These calculated values have been blurred a little, so none is exact

[approximate r2SCAN meta-GGA] AlAs, diffusion of interstitial K, 1+ charge state: 3D migration barrier = 1.6 eV
[approximate r2SCAN meta-GGA] ZnSe (space group F-43m), Zr migration by the interstitial mechanism, zinc-blende, charge +2, unpaired electrons: 2 (remark: The search reached its limit of time before it had tried every likely hop, so a lower path is likelier than usual; If the spin changes on the way, to 0 unpaired electrons, the barrier in r2SCAN could be as low as 0.74 eV; If the spin changes on the way, to 0 unpaired electrons, the barrier in HSE06 could be as low as 0.90 eV): 3D migration barrier = 1.21 eV
[approximate r2SCAN meta-GGA] WS₂ (space group #194), diffusion of interstitial Na, bulk 2H, 1+ charge state (remark: r2SCAN's barrier changed by -0.16 eV from the smaller supercell to the larger, so it may not be converged in the cell's size): migration energy for two-dimensional diffusion in the (0 0 1) plane = 1.09 eV